Output of a DFT surrogate (not first-principles results)

With ML-DFT-HSE06, we obtain for the (101) surface of GaInSb2 (space group P-4m2) (from the bulk band edges) an ionization energy of 4.66 eV.
Calculations on the (10$\bar{1}$0) facet of Bi$_{2}$TeS$_{2}$ (space group #150) (from the bulk band edges) with ML-DFT-r2SCAN yield an ionization energy of 5.49 eV.
Calculations on the (10$\bar{2}$) facet of BaAg$_{2}$MnV$_{2}$O$_{8}$ (space group #15) (from the bulk band edges) with ML-r2SCAN+U yield an ionization energy of 5.65 eV.
With ML-DFT-r2SCAN, we obtain for the (101) facet of SrMoO$_{4}$ (strontium molybdate) (space group #88) (from the bulk band edges) an ionization energy of 6.19 eV.